Neural-network predictions for known or invented materials.

ML-r²SCAN+rVV10 predicts that the Ag(001)/MgWO$_{4}$(−111) (wolframite structure) interface (remark: this method failed a lab check) has a W$_{sep}$ of 0.6 J m-2. ML-r²SCAN+rVV10 gives the Al(001)/VN(001) (rock salt structure) interface (remark: this method failed a lab check) a W$_{sep}$ of 1.5 J m-2. ML-r²SCAN+rVV10 predicts that the CoAl(110)/TiO2-terminated BaTiO$_{3}$(001) (cubic perovskite structure) interface (remark: this method failed a lab check) has a W$_{sep}$ of 1.7 J m-2. ML-r²SCAN+rVV10 gives the Tl(0001)/Sr$_{2}$TiO$_{4}$(001) (K2NiF4 structure) interface (remark: this method failed a lab check) a W$_{sep}$ of 0.6 J m-2. ML-r²SCAN+rVV10 predicts that the Al$_{3}$Sc(111)/SnO$_{2}$(110) (rutile structure) interface (remark: this method failed a lab check) has a W$_{sep}$ of 2.1 J m-2. ML-r²SCAN+rVV10 predicts that Zn(0001) on Ti-ended Ti5Si3(0001) (Mn5Si3 structure) (remark: this method failed a lab check) has a W$_{sep}$ of 2.7 J m-2. ML-r²SCAN+rVV10 gives Pd(111) on Ta2O5(110) (B-type pentoxide structure) (remark: this method failed a lab check) a W$_{sep}$ of 1.2 J m-2. ML-r²SCAN+rVV10 predicts that the Cr(110)/TiSi(210) (FeB structure) interface (remark: this method failed a lab check) has a W$_{sep}$ of 3.7 J m-2.